Learned estimates of DFT results for possibly hypothetical materials (not calculations)

When amorphous La0.6Zr0.4O1.24N0.31 on GaN is calculated with ML-r2SCAN with hybrid band edges (remark: a learned potential made the glass; this method failed a lab check), the CBO (barrier for electrons) is 1.28 eV.
We ran ML-r2SCAN with hybrid band edges on amorphous Ho0.8Al0.2O1.5 on 4H-SiC (remark: a learned potential made the glass; this method failed a lab check; 4f levels left out) and found that its CBO (barrier for electrons) is 0.23 eV.
When the Ti0.8Y0.2O1.9/In2AsP interface is calculated with ML-r2SCAN with hybrid band edges (remark: a learned potential made the glass; this method failed a lab check), the CBO (barrier for electrons) is 1.76 eV.
When the Dy0.7Tm0.3O1.5/4H-SiC interface is calculated with ML-r2SCAN with hybrid band edges (remark: a learned potential made the glass; this method failed a lab check; 4f levels left out), the CBO (barrier for electrons) is -0.19 eV.
We ran ML-r2SCAN with hybrid band edges, after melting in r2SCAN on amorphous Si0.6Zr0.4O1.8 on Si (remark: this method failed a lab check) and found that its CBO (barrier for electrons) is 1.98 eV.
We ran ML-r2SCAN with hybrid band edges on the Ti0.8Ga0.2O1.9/4H-SiC interface (remark: a learned potential made the glass; this method failed a lab check) and found that its CBO (barrier for electrons) is -0.25 eV.
When the Pr2O3/GaN interface is calculated with ML-r2SCAN with hybrid band edges (remark: a learned potential made the glass; this method failed a lab check; 4f levels left out), the CBO (barrier for electrons) is 1.36 eV.
We ran ML-r2SCAN with hybrid band edges on the Ba0.9Sc0.1O1.05/GaN interface (remark: a learned potential made the glass; this method failed a lab check) and found that its CBO (barrier for electrons) is 0.85 eV.
When the La0.7Gd0.3O1.29N0.14/4H-SiC interface is calculated with ML-r2SCAN with hybrid band edges (remark: a learned potential made the glass; this method failed a lab check), the CBO (barrier for electrons) is -0.08 eV.
We ran ML-r2SCAN with hybrid band edges on the Mg0.7Nd0.3O1.15/4H-SiC interface (remark: a learned potential made the glass; this method failed a lab check; 4f levels left out) and found that its CBO (barrier for electrons) is -0.05 eV.
We ran ML-r2SCAN with hybrid band edges on the Al0.8P0.2O1.7/MoTe2 monolayer interface (remark: a learned potential made the glass; this method failed a lab check) and found that its CBO (barrier for electrons) is 1.74 eV.
When the AlInO3/4H-SiC interface is calculated with ML-r2SCAN with hybrid band edges (remark: a learned potential made the glass; this method failed a lab check), the CBO (barrier for electrons) is -1.37 eV.
When the Hf0.8Al0.2O1.9/MoS2 monolayer interface is calculated with ML-r2SCAN with hybrid band edges (remark: a learned potential made the glass; this method failed a lab check), the CBO (barrier for electrons) is 2.36 eV.
We ran ML-r2SCAN with hybrid band edges on the Al0.8Si0.2O0.64N0.64/Si interface (remark: a learned potential made the glass; this method failed a lab check) and found that its CBO (barrier for electrons) is 1.26 eV.
When amorphous Si0.9P0.1O1.76N0.2 on 4H-SiC is calculated with ML-r2SCAN with hybrid band edges (remark: a learned potential made the glass; this method failed a lab check), the CBO (barrier for electrons) is 3.11 eV.
We ran ML-r2SCAN with hybrid band edges on the Hf0.9Al0.1O1.95/GaSb interface (remark: a learned potential made the glass; this method failed a lab check) and found that its CBO (barrier for electrons) is 2.36 eV.
We ran ML-r2SCAN with hybrid band edges on the Ta0.7Y0.3O2.2/InP interface (remark: a learned potential made the glass; this method failed a lab check) and found that its CBO (barrier for electrons) is 2.13 eV.
We ran ML-r2SCAN with hybrid band edges on the GeO1.22N0.52/GaN interface (remark: a learned potential made the glass; this method failed a lab check) and found that its CBO (barrier for electrons) is 0.66 eV.
We ran ML-r2SCAN with hybrid band edges on the Ta0.8Lu0.2O2.3/GaN interface (remark: a learned potential made the glass; this method failed a lab check) and found that its CBO (barrier for electrons) is 1.42 eV.
We ran ML-r2SCAN with hybrid band edges on the Ga0.9Ta0.1O1.6/WS2 monolayer interface (remark: a learned potential made the glass; this method failed a lab check) and found that its CBO (barrier for electrons) is 0.01 eV.
When the Y0.8Hf0.2O1.6/WSe2 monolayer interface is calculated with ML-r2SCAN with hybrid band edges (remark: a learned potential made the glass; this method failed a lab check), the CBO (barrier for electrons) is 2.64 eV.
We ran ML-r2SCAN with hybrid band edges on the La0.9Al0.1O1.5/WSe2 monolayer interface (remark: a learned potential made the glass; this method failed a lab check) and found that its CBO (barrier for electrons) is 3.10 eV.
We ran ML-r2SCAN with hybrid band edges on the Ca0.8Nb0.2O1.11N0.12/GaAs interface (remark: a learned potential made the glass; this method failed a lab check) and found that its CBO (barrier for electrons) is 1.46 eV.
When the Sr0.8Nb0.2O1.3/GaN interface is calculated with ML-r2SCAN with hybrid band edges (remark: a learned potential made the glass; this method failed a lab check), the CBO (barrier for electrons) is 1.41 eV.